# Values estimated by a neural network for possibly hypothetical materials (not calculations)

Compound; Theory; Remark; φ_Bn [eV]
monolayer PdS2 on Ir(111); ML-r²SCAN+rVV10 with HSE06 band edges; this method failed a lab check; 0.75
VTe2–ML WS2 interface; ML-r²SCAN+rVV10 with HSE06 band edges; this method failed a lab check; 1.06
monolayer BiOI on NbN(100); ML-r²SCAN+rVV10 with HSE06 band edges; this method failed a lab check; -0.77
Ga(010)–ML MoTe2 interface; ML-r²SCAN+rVV10 with HSE06 band edges; this method failed a lab check; 0.55
Ti3C2Cl2–ML InSe interface; ML-r²SCAN+rVV10 with HSE06 band edges; this method failed a lab check; 0.56
monolayer antimonene on Ga(010); ML-r²SCAN+rVV10 with HSE06 band edges; this method failed a lab check; 0.78
Os(0001)–ML PdSe2 interface; ML-r²SCAN+rVV10 with HSE06 band edges; this method failed a lab check; 1.10
monolayer MoS2 on Cu3Au(111); ML-r²SCAN+rVV10 with HSE06 band edges; this method failed a lab check; 0.50
IrTe2–ML HfSe2 interface; ML-r²SCAN+rVV10 with HSE06 band edges; this method failed a lab check; 0.30
Pb(110)–ML Bi2Se3 interface; ML-r²SCAN+rVV10 with HSE06 band edges; this method failed a lab check; -0.84
monolayer PdSe2 on Rh(100); ML-r²SCAN+rVV10 with HSE06 band edges; this method failed a lab check; 0.97
TiC(100)–ML WSi2N4 interface; ML-r²SCAN+rVV10 with HSE06 band edges; this method failed a lab check; 1.39